Estimates from a network trained on simulations for possibly hypothetical materials.

Task: estimate the ML-DFT (r2SCAN) result for Li₂KCs₂I₅ (C2/m).
Answer: B_0 11 GPa